Rough figures, taken from calculations and perturbed at random.

Checked the approximate DFT-HSE06 migration barrier along [0 0 1] for interstitial F diffusion in zircon-type hafnium(IV) silicate (I4<sub>1</sub>/amd, no. 141, 1- charge state) and got about 0.3 eV.
Question: For interstitial Ge diffusion in β-trisilicon tetranitride (P6<sub>3</sub>/m, no. 176, 2+ charge state), what is the migration barrier along [0 0 1] in approximate DFT-r2SCAN? Answer: about 0.11 eV.
For interstitial K diffusion in rhombohedral yttrium oxide fluoride (R-3m, no. 166, 1+ charge state), approximate DFT-HSE06 gives the migration energy barrier E<sub>m</sub> parallel to the (0 0 1) plane as 2.9 eV.
System: vacancy-assisted diffusion of substitutional vanadium on Cu sites in fcc copper (Fm-3m, no. 225); functional: approximate DFT-r2SCAN; 3D migration energy barrier E<sub>m</sub>: about 0.58 eV.
The approximate DFT-r2SCAN data give the migration energy barrier E<sub>m</sub> parallel to the (0 0 1) plane for interstitial Ni diffusion in wurtzite gallium mononitride (P6<sub>3</sub>mc, no. 186, neutral charge state) as 0.9 eV.
What does approximate DFT-HSE06 give for the 3D migration energy barrier E<sub>m</sub> of interstitial vanadium diffusion in zinc-blende boron monoarsenide (F-43m, no. 216, 1+ charge state, unpaired electrons: 2)? about 2.67 eV.
In the case of Bi migration by the vacancy mechanism in Si (Fd-3m, diamond-cubic, on Si's site, paired with a vacancy of Si, charge +1) (remark: r2SCAN's barrier changed by -0.30 eV from the smaller supercell to the larger, so it may not be converged in the cell's size; In r2SCAN, at the lowest form, the triplet lies only +0.11 eV from the closed shell before it relaxes, and it has a path only in the smaller cell), the 3D migration energy barrier E<sub>m</sub> from approximate DFT-r2SCAN is 1.6 eV.
[approximate DFT-HSE06] The migration barrier along [0 1 0] for vacancy-assisted diffusion of substitutional Ca on Ga sites in β-gallium sesquioxide (C2/m, no. 12, 4- charge state) (remark: The guest and the vacancy have formal charges of one sign, so they may repel, and be kept together only by the definition; In r2SCAN a form with the empty site further from the guest, or the host further rearranged, lies up to 0.5 eV below the lowest compact form; The r2SCAN search in 90 sites also met a path whose top is at only about 1.8 eV) is 2.28 eV.
